{"compound": "HfVGe", "space_group": "#139", "system": "(114) surface", "method": "ML-PBEsol", "specific surface energy [J/m²]": 2.4}